Rough figures, taken from calculations and perturbed at random

4H-SiC [P63mc], Si_C substitutional defect as a nearest neighbour of Al on the Si sublattice by approximate HSE06 (remark: Al_Si–Si_C(+5) may not be converged; Al_Si–Si_C(+4) may not be converged) => +5/+4 thermodynamic level (from VBM) -0.16 eV